Values estimated by a neural network for known or invented materials.

According to ML-HSE06+D3, AlCd2InO2(OH)4F2 in P1, No. 1 has an estimated electronic band gap of 3.83 eV.
According to ML-r²SCAN+rVV10, amorphous Nb–Ge–As–Se (26 at.% Nb, 37 at.% Ge, 18 at.% As and 19 at.% Se) (remark: a learned potential made the glass) has an E_form of -0.22 eV atom⁻¹.
At the ML-HSE06, on the structure from r²SCAN level, NaLaO2 in R-3m shows a HSE06 electronic dielectric constant of 3.36.
At the ML-r²SCAN+rVV10 with HSE06 band edges level, Y(10-10)/1L-arsenene (remark: this method failed a lab check) shows an electron injection barrier of 1.28 eV.
At the ML-r²SCAN+rVV10 with HSE06 band edges level, the rock-salt MgO(100)/rhombohedral Ba3As2O8(0001) interface shows a hole barrier from MgO into Ba3As2O8 of 1.20 eV.
At the ML-RPBE level, the (001) face of barium copper indium nitride Ba6CuIn2N in C2/m, No. 12 shows a RPBE adsorption energy of OH of -1.70 eV.
According to ML-r²SCAN+rVV10 with HSE06 band edges, the tetragonal ZnGeAs2(101)/cubic CdTe(110) interface has a hole barrier from ZnGeAs2 into CdTe of 0.50 eV.
According to ML-r²SCAN, the Ca-Sc-In compound Ca3ScIn4 in P4/mmm, No. 123 has a compression modulus of 44.1 GPa.
According to ML-r²SCAN, the Zr-Ir-Sn compound ZrIrSn2 in Cmcm, No. 63 has an estimated electronic band gap of 0.00 eV.
At the ML-r²SCAN level, the Ag-Rh compound Ag3Rh in Pc, No. 7 shows a resistivity ρ at 300 K of 10.7 μΩ-cm.
According to ML-r²SCAN with HSE06 band edges, N on O's site in BaNiO2 in Cmcm (in the growth that favours it most) (remark: further charges may be stable) has a formation energy (E_F = E_g/2) of 1.83 eV.
According to ML-r²SCAN+rVV10, monolayer PdSe2 on NiSi2(111) has an unrelaxed separation energy per unit area of 1.84 J m-2.
According to ML-r²SCAN, the lithium chromium silicide LiCr2Si in Fm-3m, No. 225 has an estimated electronic band gap of 0.00 eV.
According to ML-r²SCAN+rVV10, the sodium barium actinium sulfide NaBa2AcS4 in P2/m, No. 10 has a heat of formation of -2.27 eV atom⁻¹.
According to ML-BEEF-vdW, on RPBE's structures, the (31-1) face of yttrium titanium nitride Y2Ti2N3 in C2/m, No. 12 has an E_ads(H) from BEEF-vdW of -0.85 eV.
According to ML-HSE, the (100) surface of Mg2CN2H in Pnma (from the bulk band edges) has an E_vac − E_VBM of 5.15 eV.
At the ML-r²SCAN+U level, K2MgF6 in Fm-3m (remark: without LO-TO splitting) shows a highest Γ-point phonon frequency of 560 1/cm.
At the ML-r²SCAN+rVV10 with HSE06 band edges level, Ti(0001) on BaO(110) (rock salt structure) shows an electron injection barrier of -0.16 eV.
At the ML-HSE06 with spin–orbit coupling level, the In0.625Al0.375As0.5P0.5–In0.25Ga0.75As0.4375Sb0.5625 heterointerface, (001) orientation, at the in-plane lattice constant of GaAs0.375Sb0.625 (remark: this method failed a lab check) shows a hole barrier from In0.625Al0.375As0.5P0.5 into In0.25Ga0.75As0.4375Sb0.5625 of -0.81 eV.
At the ML-HSE level, the (11-23) face of Ba3Al3Ge10CN19 in R-3, No. 148 (from the bulk band edges) shows an E_vac − E_VBM of 5.74 eV.
At the ML-r²SCAN+rVV10 level, amorphous Y-O-N (N/(N+O) = 0.2) (remark: a learned potential made the glass) shows an E_form of -3.30 eV atom⁻¹.
According to an ML model of a learned potential, amorphous LaSiScOx (La:Si:Sc = 59:28:13) has a volumetric mass density of 5.11 g/cm³.
According to ML-r²SCAN with HSE06 band edges, a ScNi2 contact on β-Ga2O3(100) (remark: this method failed a lab check) has an electron injection barrier of 0.09 eV.
At the ML-r²SCAN level, a FeCo2Ga contact on InGaP2(001) shows an interface energy E_int of 1.47 J m-2.
At the ML-r²SCAN level, CaNiBTe3Rh3 in Pmmn, No. 59 shows an estimated electronic band gap of 0.00 eV.
According to ML-r²SCAN with HSE06 band edges, an O(Al) center in Mg3Al2ZnAg2O8 in P1, No. 1 (remark: further charges may be stable) has a (+1/0) thermodynamic transition level above the valence band edge of 0.93 eV.
At the ML-r²SCAN+rVV10 level, a L12 HfIr3(100)/fcc Pt(111) junction (remark: this method failed a lab check) shows a work of separation per unit area of 5.53 J m-2.
At the ML-r²SCAN+U and HSE06 level, BaCa3Te4O16 in P2, No. 3 shows a high-frequency dielectric constant of 3.20.
At the ML-r²SCAN level, K9Sm3Pb12O32F2 in P-1, No. 2 shows an effective mass of holes of 5.6 m₀.
According to ML-r²SCAN+rVV10, a stack of two Nb2CS2 monolayers (remark: this method failed a lab check) has a separation energy per unit area of 0.384 J m-2.
According to ML-r²SCAN on a learned potential's paths, manganese vacancy migration in Mn5SiB2 in I4/mcm, No. 140 (path: the easiest) has a migration barrier of 2.08 eV.
According to ML-RPBE, the (10-10) face of hafnium titanium nitride HfTiN in P3m1, No. 156 has a RPBE adsorption energy of OH of -2.44 eV.